formula, symmetry, system, functional, remark, result
monoclinic strontium monoaluminate(101) surface, -, -, ML-r2SCAN meta-GGA, -, surface energy σ 1.42 J/m^2
tetragonal CaIn4Ga2, #125, -, ML-r2SCAN meta-GGA, -, bulk modulus B_0 48.1 GPa
R-3m Y2C(0001) on Pnma ThS2(100), -, -, ML-r2SCAN+rVV10 with HSE06 band edges, this method failed a lab check, Schottky barrier height for electrons -0.31 eV
monoclinic Y6AuTe5, #12, -, ML-r2SCAN meta-GGA, -, shear modulus 32.8 GPa
ScCuMg, Pnma, -, ML-r2SCAN meta-GGA, -, Drude plasma frequency 3.60 eV
tetragonal Hg3Cd3In(110) surface, #107, -, ML-r2SCAN meta-GGA, -, surface energy σ 0.33 J/m^2
triclinic FeTiB2O6, #2, -, ML-r2SCAN+U+rVV10, -, predicted bandgap 1.65 eV
triclinic BaZnAs2O7, #2, at 300 K, ML-r2SCAN meta-GGA, -, κ_lat without phonon-isotope scattering 1.66 W/m·K
tetragonal lanthanum orthovanadate, #141, O interstitial (O_{i}), ML-HSE06 hybrid DFT, further charges may be stable, (+/0) charge transition level above the VBM 0.99 eV
Ag6ScF12, R-3, "F and Sc on each other's sites, charge: 0", ML-r2SCAN+rVV10, -, antisite pair formation energy (nearby sites) 3.43 eV
Cr, Im-3m, dilute Si solute, ML-r2SCAN meta-GGA, -, solution enthalpy referenced to the pure solute element -0.51 eV
amorphous Si68Co32 oxide, -, -, ML-r2SCAN+rVV10, a learned potential made the glass, gravimetric density 2.81 g/cm3
1L α-In2Se3 (tetrahedral In down) on a Ti2CCl2 electrode, -, -, ML-r2SCAN+rVV10 with HSE06 band edges, this method failed a lab check, Schottky barrier height for electrons 0.72 eV
tetragonal ErTi4Ir10Pt3, #111, -, ML-r2SCAN meta-GGA, -, Drude plasma frequency 3.74 eV
Fd-3m HfW2(100) on Fm-3m NaCl(100), -, -, ML-r2SCAN+rVV10 with HSE06 band edges, this method failed a lab check, Schottky barrier height for electrons 1.58 eV
Ir on AlGaN2(0001), -, -, ML-r2SCAN with HSE06 band edges, this method failed a lab check, Schottky barrier height for electrons 2.75 eV
rhombohedral U2BiSe(10-14) surface, #166, -, ML-r2SCAN meta-GGA, -, N adsorption energy (r2SCAN) -1.18 eV
hexagonal BN(0001)/tetragonal TmOI(001) stack, -, -, ML-r2SCAN+rVV10 with HSE06 band edges, 4f levels left out, hole barrier from BN into TmOI -0.11 eV
tetragonal Sn3P4, #121, -, ML-r2SCAN+rVV10, -, shear modulus 29.4 GPa
Ta(110)/GeO2(0001) (quartz structure), -, -, ML-r2SCAN+rVV10 with HSE06 band edges, -, Schottky barrier height for electrons 0.72 eV
tetragonal BaNdMgSeO6, #82, -, ML-r2SCAN+rVV10, 4f levels left out, predicted bandgap 0.06 eV
lorándite TlAsS2(001)/tetragonal PrOBr(001) stack, -, -, ML-r2SCAN+rVV10 with HSE06 band edges, 4f levels left out, hole barrier from TlAsS2 into PrOBr 2.15 eV
InAs(001) with a Ho overlayer, -, -, ML-r2SCAN meta-GGA, -, specific interface energy γ_i -3.24 J/m^2
hexagonal Zr4Al5C7(10-11) surface, #194, -, ML-r2SCAN+rVV10, -, work function Φ 3.90 eV